Estimates for ideal, clean interfaces

orthorhombic SrZrO₃(101) on RbH(100); ML-estimated r2SCAN+rVV10; separation work: 1.58 J/m²